These calculated values have been blurred a little, so none is exact.

With exchange and correlation described by approximate HSE06, the E_bind (neutral pair from neutral constituents, positive if bound) for a C atom occupying a N lattice site adjacent to interstitial H in AlN is about 4.86 eV.
The rigid work of separation obtained with approximate r²SCAN for a crystalline Nb3Al/ZrO2 gate stack, interfacial oxygen 4.5 nm⁻² (remark: a learned potential made the glass) is about 3.16 J/m².
If approximate HSE06 is used for interstitial Cu at the Si/Si0.75Ge0.25(001) interface (incorporated dose: 1.66x10^14 at/cm2) (remark: the alloy is an ordered stand-in), the resulting segregation energy relative to bulk silicon is -0.02 eV.
Q: What is the approximate HSE06 E_bind ((Zn_{Ga}-Li_{i})^{0} formed from Zn_{Ga}^{-} + Li_{i}^{+}, positive if bound) for a Zn atom occupying a Ga lattice site adjacent to interstitial Li in GaAs? A: 0.6 eV.
Going by approximate r²SCAN, the migration barrier along [0 1 0] for Ru hopping between interstitial positions in θ-Al2O3 (C2/m, no. 12, q = +1, unpaired electrons: 1) should be 0.3 eV.
Within approximate HSE06, the E_bind (neutral pair from neutral constituents, positive if bound) for a Ga atom occupying a Si lattice site adjacent to a C-site vacancy in 4H-SiC comes to about 3.31 eV.
Method: approximate PBE0; property: E_bind ((Cl_{O}-Sc_{Zr})^{4+} formed from Cl_{O}^{3+} + Sc_{Zr}^{+}, positive if bound); structure: a Cl atom occupying an O lattice site adjacent to a Sc atom occupying a Zr lattice site in monoclinic ZrO2 (P21/c, no. 14) (remark: the host may rearrange around Cl_O–Sc_Zr(+4); the host may rearrange around Cl_O(+3); the host may rearrange around Sc_Zr(+1)); value: 1.0 eV.
For the work of separation per unit area of P63/mmc InGaO3(10-12) on Fm-3m RbBr(100), approximate r²SCAN+rVV10 yields 0.03 J/m².
For a substitutional C atom adjacent to a substitutional C atom in Ge, we find the approximate r²SCAN ε(2-/-) − E_v to be about 0.58 eV.
